Output of a DFT surrogate for materials that may not exist (not first-principles results)

Calculations on Zn2Cu4TeO7 (P2_1) (for T = 300 K) with ML-r2SCAN meta-GGA yield a phonon thermal conductivity of the isotopically pure crystal of 6 W/m-K. Calculations on Na2CdSiO4 (I-4) with ML-HSE06 hybrid DFT yield a predicted band gap Eg of 4.2 eV.